Surrogate-model predictions

Ta2Se(001) on top of Ag2GeS3(100) / ML-r2SCAN+rVV10 (remark: this method failed a lab check: work of separation) / work of separation (WoS) 0.44 J m-2
InGaP2(100) [zincblende (110)] on top of NaCl(100) / ML-r2SCAN+rVV10 / work of separation (WoS) 0.35 J m-2